# Surrogate-model predictions for materials that may not exist (not calculations)

Within ML-r²SCAN, crystalline Re on amorphous HfO2 with 4.5 O/nm² between them (remark: a learned potential made the glass; this method failed a lab check) is found to have a gate electrode EWF of 4.57 eV. a-ZrO2 with a crystalline Ni3Ti overlayer was studied in ML-r²SCAN (remark: a learned potential made the glass; this method failed a lab check), where its gate electrode EWF equals 3.95 eV. a-HfSiO4 with a largely disordered AuTi overlayer was studied in ML-r²SCAN (remark: a learned potential made the glass; this method failed a lab check), where its gate electrode EWF equals 4.14 eV. a-SiO2 with a crystalline V3Cr overlayer was studied in ML-r²SCAN (remark: a learned potential made the glass; this method failed a lab check), where its gate electrode EWF equals 3.94 eV. Within ML-r²SCAN, a-ZrO2 with a crystalline Pt3Nb overlayer (remark: a learned potential made the glass; this method failed a lab check) is found to have a gate electrode EWF of 4.55 eV. Within ML-r²SCAN, a-ZrO2 with a crystalline NbTa overlayer, with 7 O/nm² at the interface (remark: a learned potential made the glass; this method failed a lab check) is found to have a gate electrode EWF of 3.85 eV. Within ML-r²SCAN, crystalline CuZn on amorphous HfSiO4 with 4.5 O/nm² between them (remark: a learned potential made the glass; this method failed a lab check) is found to have a gate electrode EWF of 5.18 eV. Within ML-r²SCAN, a-HfO2 with a CaV overlayer (remark: a learned potential made the glass; this method failed a lab check) is found to have a gate electrode EWF of 3.26 eV. a-Al2O3 with a crystalline Ta3MoN4 overlayer, with 7 O/nm² at the interface was studied in ML-r²SCAN (remark: a learned potential made the glass; this method failed a lab check), where its gate electrode EWF equals 5.76 eV. a-ZrO2 with an Al3Zr overlayer, with 2 O/nm² at the interface was studied in ML-r²SCAN (remark: a learned potential made the glass; this method failed a lab check), where its gate electrode EWF equals 3.68 eV. a-ZrO2 with a RhSc overlayer, with 4.5 O/nm² at the interface was studied in ML-r²SCAN (remark: a learned potential made the glass; this method failed a lab check), where its gate electrode EWF equals 3.77 eV. a-HfO2 with a CrPb overlayer was studied in ML-r²SCAN (remark: a learned potential made the glass; this method failed a lab check), where its gate electrode EWF equals 4.18 eV.